Within ML-r2SCAN+rVV10 with HSE06 band edges, Pb-terminated tetragonal perovskite-structured lead titanate (100) covered by chromium (110) is found to have a Schottky barrier Φ_n of 0.63 eV.
Ca-terminated orthorhombic perovskite-structured calcium titanate (010) covered by nickel monoaluminide (110) was studied in ML-r2SCAN+rVV10 with HSE06 band edges, where its Schottky barrier Φ_n equals 0.49 eV.
fluorite-structured thorium dioxide (111) covered by strontium (111) was studied in ML-r2SCAN+rVV10 with HSE06 band edges, where its Schottky barrier Φ_n equals 1.10 eV.
SnO2-terminated cubic perovskite-structured barium stannate (001) covered by nickel (001) was studied in ML-r2SCAN+rVV10 with HSE06 band edges, where its Schottky barrier Φ_n equals 0.00 eV.
Cd(0001) on ZnGa2O4(001) (spinel structure) was studied in ML-r2SCAN+rVV10 with HSE06 band edges, where its Schottky barrier Φ_n equals 0.75 eV.
spinel-structured zinc aluminate (001) covered by gold (111) was studied in ML-r2SCAN+rVV10 with HSE06 band edges, where its Schottky barrier Φ_n equals 3.19 eV.
Within ML-r2SCAN+rVV10 with HSE06 band edges, bixbyite-structured scandium oxide (110) covered by iridium (111) is found to have a Schottky barrier Φ_n of 2.77 eV.
Within ML-r2SCAN+rVV10 with HSE06 band edges, orthorhombic perovskite-structured yttrium orthoaluminate (010) covered by antimony (0001) is found to have a Schottky barrier Φ_n of 3.70 eV.
Within ML-r2SCAN+rVV10 with HSE06 band edges, silicon nitride (0001) (α-silicon nitride type) covered by Pt3Sn (111) is found to have a Schottky barrier Φ_n of 4.48 eV.
Within ML-r2SCAN+rVV10 with HSE06 band edges, rock salt-structured barium oxide (001) covered by platinum (001) is found to have a Schottky barrier Φ_n of 1.65 eV.
Within ML-r2SCAN+rVV10 with HSE06 band edges, lithium metasilicate-structured lithium metasilicate (100) covered by cobalt (0001) is found to have a Schottky barrier Φ_n of 3.41 eV.
Within ML-r2SCAN+rVV10 with HSE06 band edges, fluorite-structured strontium fluoride (110) covered by gold (111) is found to have a Schottky barrier Φ_n of 5.23 eV.
Within ML-r2SCAN+rVV10 with HSE06 band edges, orthorhombic perovskite-structured yttrium orthoaluminate (001) covered by zinc (0001) is found to have a Schottky barrier Φ_n of 3.28 eV.
Within ML-r2SCAN+rVV10 with HSE06 band edges, Ta(110) on ZnO(11−20) (wurtzite structure) is found to have a Schottky barrier Φ_n of -0.26 eV.
Within ML-r2SCAN+rVV10 with HSE06 band edges, orthorhombic perovskite-structured lanthanum indate (100) covered by gold (001) is found to have a Schottky barrier Φ_n of 2.03 eV.
Within ML-r2SCAN+rVV10 with HSE06 band edges, ZrO2-terminated cubic perovskite-structured barium zirconate (001) covered by cadmium (0001) is found to have a Schottky barrier Φ_n of 1.56 eV.
orthorhombic perovskite-structured lanthanum indate (001) covered by nickel (111) was studied in ML-r2SCAN+rVV10 with HSE06 band edges, where its Schottky barrier Φ_n equals 1.58 eV.
Within ML-r2SCAN+rVV10 with HSE06 band edges, rock salt-structured sodium fluoride (110) covered by tantalum (110) is found to have a Schottky barrier Φ_n of 1.91 eV.
Within ML-r2SCAN+rVV10 with HSE06 band edges, wurtzite-structured beryllium oxide (10−10) covered by molybdenum (110) is found to have a Schottky barrier Φ_n of 5.09 eV.
fluorite-structured thorium dioxide (110) covered by gold (111) was studied in ML-r2SCAN+rVV10 with HSE06 band edges, where its Schottky barrier Φ_n equals 4.31 eV.
Within ML-r2SCAN+rVV10 with HSE06 band edges, Ti(0001) on ZrO2(210) (polar orthorhombic hafnia structure) is found to have a Schottky barrier Φ_n of 1.04 eV.
Within ML-r2SCAN+rVV10 with HSE06 band edges, Sn(100) on Si3N4(10−10) (β-silicon nitride structure) is found to have a Schottky barrier Φ_n of 3.48 eV.
Pd(001) on CaZrO3(001) (orthorhombic perovskite structure) was studied in ML-r2SCAN+rVV10 with HSE06 band edges, where its Schottky barrier Φ_n equals 2.51 eV.
Ca-terminated orthorhombic perovskite-structured calcium zirconate (010) covered by scandium (0001) was studied in ML-r2SCAN+rVV10 with HSE06 band edges, where its Schottky barrier Φ_n equals 0.69 eV.